{"formula": "CaSc₅Pd₆(100)", "sg": "Cmmm, #65", "xc": "ML-r²SCAN", "surface energy σ [J/m2]": 1.17}
{"formula": "YPt₂AlSi(112)", "sg": "P4/nmm, #129", "xc": "ML-r²SCAN", "surface energy σ [J/m2]": 1.41}
{"formula": "CaNaAs(101̄2)", "sg": "P6₃/mmc, #194", "xc": "ML-r²SCAN", "surface energy σ [J/m2]": 0.65}
{"formula": "caesium tetrathiomolybdate(111)", "sg": "Pnma, #62", "xc": "ML-r²SCAN+rVV10", "surface energy σ [J/m2]": 0.26}
{"formula": "Y₂InSn₃(102)", "sg": "Amm2, #38", "xc": "ML-r²SCAN", "surface energy σ [J/m2]": 0.85}
{"formula": "Hf₂SeTe₂(0001)", "sg": "R3̄m, #166", "xc": "ML-r²SCAN+rVV10", "surface energy σ [J/m2]": 0.17}
{"formula": "CuRbSb(011̄2)", "sg": "R3̄m, #166", "xc": "ML-r²SCAN+rVV10", "surface energy σ [J/m2]": 0.40}
{"formula": "Y6CuTeSe5S2", "sg": "Cmcm", "case": "(010) surface", "xc": "ML-GGA-PBEsol", "surface energy σ [J/m2]": 0.40}
{"formula": "Na2In2Se3S", "sg": "C2", "case": "(110) surface", "xc": "ML-r²SCAN+rVV10", "surface energy σ [J/m2]": 0.46}
{"formula": "Ga₂O₅(100)", "sg": "P4/mcc, #124", "xc": "ML-r²SCAN+rVV10", "surface energy σ [J/m2]": 0.61}
{"formula": "Pr₂CrRa₂(101̄4)", "sg": "P6₃/mmc, #194", "xc": "ML-r²SCAN", "surface energy σ [J/m2]": 0.46}
{"formula": "Mo₈Ga₄₁(101̄0)", "sg": "R3̄, #148", "xc": "ML-r²SCAN", "surface energy σ [J/m2]": 1.05}
{"formula": "Sn(ThO3)2", "sg": "P21/c", "case": "(10-2) surface", "xc": "ML-r²SCAN+rVV10", "surface energy σ [J/m2]": 1.27}
{"formula": "Hf₂B(001)", "sg": "I4/mcm, #140", "xc": "ML-r²SCAN+rVV10", "surface energy σ [J/m2]": 2.40}
{"formula": "Ti₄Ni₃Pt₂(010)", "sg": "C2/m, #12", "xc": "ML-r²SCAN", "surface energy σ [J/m2]": 2.04}
{"formula": "Nb₃Ca₂Se₅(212)", "sg": "P4₂/mnm, #136", "xc": "ML-r²SCAN", "surface energy σ [J/m2]": 0.57}